At the ML-r2SCAN+U level, Cu2GeO4 (space group Pmmm) (remark: without LO-TO splitting) shows a highest Γ-point phonon frequency of 787 cm-1.
At the ML-r²SCAN level, monoclinic Ba4CuAu (space group P2_1/c) (remark: without LO-TO splitting) shows a highest Γ-point phonon frequency of 118 cm-1.
At the ML-r²SCAN level, rhombohedral Ca2Co6Si4Ni6C (space group R-3m) (remark: without LO-TO splitting) shows a highest Γ-point phonon frequency of 652 cm-1.
At the ML-r²SCAN level, orthorhombic Pr2SiS5 (space group Pbam) (remark: without LO-TO splitting) shows a highest Γ-point phonon frequency of 469 cm-1.
At the ML-r²SCAN level, orthorhombic Y4AgGa3 (space group Imm2) (remark: without LO-TO splitting) shows a highest Γ-point phonon frequency of 205 cm-1.
At the ML-r2SCAN+rVV10 level, tetragonal Sr3BeTe4 (space group I-42m) (remark: without LO-TO splitting) shows a highest Γ-point phonon frequency of 384 cm-1.
At the ML-r²SCAN level, IrSn4 (space group P3121) (remark: without LO-TO splitting) shows a highest Γ-point phonon frequency of 189 cm-1.
At the ML-r²SCAN level, trigonal ordered Ba0.5Ca0.5MgGe (space group P-3m1) (remark: without LO-TO splitting) shows a highest Γ-point phonon frequency of 283 cm-1.